To the reader: each result here is what a machine-learned model estimates the named functional would give, not a calculation or measurement. Some random noise has been added.

The ML-estimated HSE06 hybrid DFT binding energy for neutral pair from neutral constituents (isolated defects minus complex) for the boron–selenium complex (B$_\text{i}$–Se$_\text{Si}$) in zinc blende Si$_{0.5}$Ge$_{0.5}$ (ordered alloy structure) is 1.09 eV.
Evaluating the pair binding energy for neutral defects (energy cost of separating the pair) for an Al_Ge-Hfᵢ pair in zinc-blende Si₀.₅Ge₀.₅ (an ordered alloy) with ML-estimated HSE06 hybrid DFT gives 2.0 eV.
The ML-estimated HSE06 hybrid DFT value of the association energy (neutral pair from neutral constituents, isolated defects minus complex) for H on Ge's site next to interstitial Fe in diamond-cubic Ge (Fd-3m) is about 2.9 eV.
If ML-estimated HSE06 hybrid DFT is used for Ta in an interstitial position paired with Cl in an interstitial position in Si, the resulting binding energy (positive if they attract) (between neutral defects) is 0.7 eV.
The value we adopt for the ML-estimated HSE06 hybrid DFT binding energy of the complex (isolated defects minus complex) for neutral pair from neutral constituents of the complex formed by a substitutional carbon impurity and tantalum in an interstitial position (C_{Si}–Ta_{i}) in Si-I is about 0.4 eV.
Result for Ga on Si's site next to vanadium on Si's site in diamond cubic Si (Fd-3m), ML-estimated HSE06 hybrid DFT level, E_b (neutral pair from neutral constituents, energy released on pairing): about 1.0 eV.
The interstitial trapping energy that ML-estimated HSE06 hybrid DFT assigns to germanium (Ge) containing interstitial nitrogen attached to a dopant-vacancy complex of composition S4V (remark: all defects neutral) is 1.8 eV.
